Compound & Symmetry & System & Method & Remark & Result \\
\hline
crystalline Hf$_3$Al–HfO$_2$ interface & - & - & ML-r2SCAN & a learned potential made the glass & unrelaxed work of separation 3.86 J m-2 \\
YBi7Si8O28 & C2 & - & ML-r2SCAN & - & effective hole mass 2.31 m_e \\
Sc$_2$Si & Pnma, orthorhombic & (001) slab & an ML model of the study of adsorption in HSE06+D4 (starting from r2SCAN's structures) & - & E$_{ads}$ of CO (HSE06+D4) -3.25 eV \\
amorphous Si67Al33 oxynitride with 7% N & - & - & an ML model of a learned potential & - & density 2.43 g/cc \\